Estimated by a model fitted to DFT

Task: estimate the surrogate hybrid DFT (HSE06) result for the nitrogen-sodium pair (N_i–Na_Ga) in wurtzite GaN in P63mc.
Answer: binding energy E_b (neutral pair from neutral constituents, positive = bound) 3.63 eV

Q: What does ML-estimated hybrid DFT (HSE06) give for Mg on Ti's site next to interstitial Na in anatase TiO2 in I41/amd?
A: The binding energy E_b (Mg_Ti[2-] + Na_i[+] → (Mg_Ti-Na_i)[-], positive = bound) is 0.36 eV.

Q: What does ML-predicted hybrid DFT (HSE06) give for a vacancy of C next to interstitial Li in 3C-SiC in F-43m?
A: The binding energy E_b (v_C[0] + Li_i[+] + e⁻ → (v_C-Li_i)[0], positive = bound) is 1.36 eV.

Q: What does ML-hybrid DFT (HSE06) give for the zirconium-manganese pair (ZrIn–MnGa) in GaInO4Zn in P2/m (an ordered alloy)?
A: The binding energy E_b (Mn_Ga[+] + Zr_In[+] → (Mn_Ga-Zr_In)[2+], positive = bound) is -0.17 eV.

Q: What does ML-hybrid DFT (HSE06) give for Be on Al's site next to interstitial Fe in α-Al2O3 in R-3c?
A: The binding energy E_b (Be_Al[-] + Fe_i[+] → (Be_Al-Fe_i)[0], positive = bound) is 1.02 eV.

Task: estimate the ML-hybrid DFT (HSE06) result for the fluorine-oxygen pair (F_i–O_As) in cubic AsB in F-43m.
Answer: binding energy E_b (O_As[+] + F_i[-] → (O_As-F_i)[0], positive = bound) 2.18 eV

Q: What does surrogate hybrid DFT (HSE06) give for F on O's site next to La on Hf's site in monoclinic HfO2 in P21/c?
A: The binding energy E_b (F_O[+] + La_Hf[+] → (F_O-La_Hf)[2+], positive = bound) is 0.18 eV.

Task: estimate the ML-estimated hybrid DFT (HSE06) result for the nitrogen-tungsten pair (N_i–W_La) in hexagonal La2O3 in P-3m1.
Answer: binding energy E_b (W_La[+] + N_i[-] → (W_La-N_i)[0], positive = bound) 1.1 eV

Task: estimate the ML-hybrid DFT (HSE06) result for C on O's site next to Li on Zr's site in monoclinic ZrO2 in P21/c.
Answer: binding energy E_b (E_F at the CBM, positive = bound) -1.75 eV

Task: estimate the ML-hybrid DFT (HSE06) result for the lutetium-carbon pair (LuSi–CO) in alpha-quartz O2Si in P3221.
Answer: binding energy E_b (C_O[0] + Lu_Si[-] → (C_O-Lu_Si)[-], positive = bound) -0.12 eV

Q: What does ML-estimated hybrid DFT (HSE06) give for the beryllium-carbon pair (Be_i–C_N) in wurtzite AlN?
A: The binding energy E_b (C_N[-] + Be_i[0] → (C_N-Be_i)[-], positive = bound) is 0.35 eV.

Task: estimate the ML-estimated hybrid DFT (HSE06) result for Cl on S's site next to Ti on W's site in 2H-WS2 in P63/mmc.
Answer: binding energy E_b (E_F at the VBM, positive = bound) 0.92 eV

Task: estimate the estimated hybrid DFT (HSE06) result for the zinc-manganese pair (ZnSn–MnSn) in tetragonal rutile O2Sn.
Answer: binding energy E_b (E_F at the VBM, positive = bound) 0.23 eV

Task: estimate the ML-predicted hybrid DFT (HSE06) result for the oxygen-gallium pair (OGe–GaGe) in diamond-cubic Ge in Fd-3m.
Answer: binding energy E_b (Ga_Ge[-] + O_Ge[+] → (Ga_Ge-O_Ge)[0], positive = bound) 0.97 eV

Q: What does ML-hybrid DFT (HSE06) give for Hf on B's site next to Zn on B's site in BN in F-43m?
A: The binding energy E_b (Hf_B[0] + Zn_B[-] → (Hf_B-Zn_B)[-], positive = bound) is 0.31 eV.

Task: estimate the ML-predicted hybrid DFT (HSE06) result for Ge on Sr's site next to Lu on Sr's site in tetragonal SrTiO3 in I4/mcm.
Answer: binding energy E_b (Ge_Sr[0] + Lu_Sr[+] → (Ge_Sr-Lu_Sr)[+], positive = bound) 0 eV

Task: estimate the ML-hybrid DFT (HSE06) result for Mg on Si's site next to interstitial Na in diamond cubic Si in Fd-3m.
Answer: binding energy E_b (Mg_Si[-] + Na_i[+] → (Mg_Si-Na_i)[0], positive = bound) 0.79 eV

Q: What does ML-predicted hybrid DFT (HSE06) give for the phosphorus-calcium pair (PO–CaGa) in monoclinic Ga2O3?
A: The binding energy E_b (Ca_Ga[-] + P_O[0] → (Ca_Ga-P_O)[-], positive = bound) is -0.22 eV.

Q: What does ML-hybrid DFT (HSE06) give for Te on As's site next to interstitial Cl in zinc-blende AlAs in F-43m?
A: The binding energy E_b (Te_As[+] + Cl_i[+] → (Te_As-Cl_i)[2+], positive = bound) is -0.33 eV.

Q: What does ML-estimated hybrid DFT (HSE06) give for the chromium-magnesium pair (Cr_i–Mg_Ga) in cubic AsGa?
A: The binding energy E_b (E_F at midgap, positive = bound) is 0.54 eV.

Q: What does surrogate hybrid DFT (HSE06) give for the nickel-scandium pair (Ni_i–Sc_C) in diamond (C)?
A: The binding energy E_b (neutral pair from neutral constituents, positive = bound) is 3.17 eV.

Task: estimate the ML-estimated hybrid DFT (HSE06) result for the carbon-carbon pair (C_i–C_Si) in β-N4Si3 in P63/m.
Answer: binding energy E_b (C_Si[0] + C_i[+] → (C_Si-C_i)[+], positive = bound) 2.74 eV

Task: estimate the ML-estimated hybrid DFT (HSE06) result for the magnesium-potassium pair (MgGa–KGa) in zinc blende GaP.
Answer: binding energy E_b (K_Ga[0] + Mg_Ga[-] → (K_Ga-Mg_Ga)[-], positive = bound) 0.3 eV

Task: estimate the ML-estimated hybrid DFT (HSE06) result for the silicon-cadmium pair (SiHf–CdSi) in hafnon (HfO4Si).
Answer: binding energy E_b (Cd_Si[-] + Si_Hf[0] → (Cd_Si-Si_Hf)[-], positive = bound) 1.2 eV